Estimates from a network trained on simulations for real and hypothetical materials (not calculations).

ZnSe₂(100) deposited on KYS₂(101̄4); ML-r2SCAN+rVV10 (remark: this method failed a lab check); interface separation energy: 0.48 J/m²
SrAl₄O₇(100) deposited on AgCuS(100); ML-r2SCAN+rVV10 (remark: this method failed a lab check); interface separation energy: 0.79 J/m²
ScPdSb(110) deposited on K₂SnCl₆(110); ML-r2SCAN+rVV10 (remark: this method failed a lab check); interface separation energy: 0.96 J/m²
Co₂AlSi₂(011̄1) deposited on WSe₂(0001); ML-r2SCAN+rVV10 (remark: this method failed a lab check); interface separation energy: 0.45 J/m²
VB(010) deposited on InF₃(101̄4); ML-r2SCAN+rVV10 (remark: this method failed a lab check); interface separation energy: 2.82 J/m²
WSe₂(0001) deposited on Ca₂Sn(100); ML-r2SCAN+rVV10 (remark: this method failed a lab check); interface separation energy: 0.58 J/m²
V₂GaC(0001) deposited on TiC(100); ML-r2SCAN+rVV10 (remark: this method failed a lab check); interface separation energy: 4.42 J/m²
AlInAs₂(100) [zincblende (110)] deposited on ScF₃(100); ML-r2SCAN+rVV10 (remark: this method failed a lab check); interface separation energy: 0.90 J/m²